Neural-network predictions for real and hypothetical materials (not first-principles results).

Q: What does ML-r2SCAN+rVV10 with HSE06 band edges give for Au(110) on a LaBO3(011) substrate (remark: this method failed a lab check)?
A: The n-type Schottky barrier height is 4.18 eV.

Task: estimate the ML-r2SCAN+rVV10 with HSE06 band edges result for HfTe3(10-1) on a LaGaO3(100) substrate (remark: this method failed a lab check).
Answer: n-type Schottky barrier height 2.03 eV